Task: estimate the ML-r2SCAN+rVV10 result for Fm-3m YN(100) on P41212 SiO2(100) (remark: this method failed a lab check).
Answer: work of separation (WoS) 2.4 J/m²

Task: estimate the ML-r2SCAN+rVV10 result for C222$_{1}$ BaNb$_{2}$O$_{6}$ (010) covered by P6$_{2}$22 TaGe$_{2}$ (10$\bar{1}$0) (remark: this method failed a lab check).
Answer: work of separation (WoS) 1.5 J/m²

Task: estimate the ML-r2SCAN+rVV10 result for Pm-3m ScRh3(100) on P-3m1 ZrTe2(0001) (remark: this method failed a lab check).
Answer: work of separation (WoS) 1.8 J/m²

Q: What does ML-r2SCAN+rVV10 give for F$\bar{4}$3m AlP (110) covered by Pbam Bi$_{2}$Al$_{4}$O$_{9}$ (010) (remark: this method failed a lab check)?
A: The work of separation (WoS) is 0.8 J/m².

Q: What does ML-r2SCAN+rVV10 give for Fm$\bar{3}$m SrF$_{2}$ (110) covered by Fddd Ag$_{2}$SO$_{4}$ (011) (remark: this method failed a lab check)?
A: The work of separation (WoS) is 0.8 J/m².

Q: What does ML-r2SCAN+rVV10 give for R3m ScGaZnO$_{4}$ (11$\bar{2}$0) covered by I4/mmm In (101) (remark: this method failed a lab check)?
A: The work of separation (WoS) is 0.8 J/m².

Task: estimate the ML-r2SCAN+rVV10 result for Pnnm NiSb2(101) on Fd-3m NdPt2(111) (remark: this method failed a lab check).
Answer: work of separation (WoS) 2.5 J/m²

Q: What does ML-r2SCAN+rVV10 give for Fm-3m Co2FeAl(100) on P4/nmm LaOF(001) (remark: this method failed a lab check)?
A: The work of separation (WoS) is 1.3 J/m².

Q: What does ML-r2SCAN+rVV10 give for Fm$\bar{3}$m CaO (100) covered by C2/m MgV$_{2}$O$_{6}$ (001) (remark: this method failed a lab check)?
A: The work of separation (WoS) is 0.8 J/m².

Task: estimate the ML-r2SCAN+rVV10 result for R-3m Bi2Te3(0001) on F-43m InP(110) (remark: this method failed a lab check).
Answer: work of separation (WoS) 0.3 J/m²

Q: What does ML-r2SCAN+rVV10 give for P42/ncm AuBr(001) on F-43m BN(110) (remark: this method failed a lab check)?
A: The work of separation (WoS) is 0.2 J/m².

Q: What does ML-r2SCAN+rVV10 give for Ccce AuSn4(010) on I4/mmm CsAuCl3(001) (remark: this method failed a lab check)?
A: The work of separation (WoS) is 0.3 J/m².

Task: estimate the ML-r2SCAN+rVV10 result for Imma SiB3(110) on Pnna GeAsSe(001), fit 2 (remark: this method failed a lab check).
Answer: work of separation (WoS) 1.2 J/m²

Task: estimate the ML-r2SCAN+rVV10 result for P$\bar{4}$m2 CdZnTe$_{2}$ (100) [zincblende (110)] covered by P4/mmm MnIr (101) (remark: this method failed a lab check).
Answer: work of separation (WoS) 1.7 J/m²

Task: estimate the ML-r2SCAN+rVV10 result for I4$_{1}$/amd ZrSiO$_{4}$ (110) covered by Pnma Sr$_{2}$Ge (100) (remark: this method failed a lab check).
Answer: work of separation (WoS) 0.7 J/m²

Task: estimate the ML-r2SCAN+rVV10 result for P$\bar{4}$m2 AlInP$_{2}$ (112) [zincblende (110)] covered by Pmmn CuTe (001) (remark: this method failed a lab check).
Answer: work of separation (WoS) 0.3 J/m²